# ML estimates for materials that may not exist

Calculations on tetragonal Si3Ge (112) [diamond structure (110)] covered by cubic HfN (100) with ML-r²SCAN+rVV10 with HSE06 band edges (remark: this method failed a lab check) yield a Φ_Bn of 0.80 eV.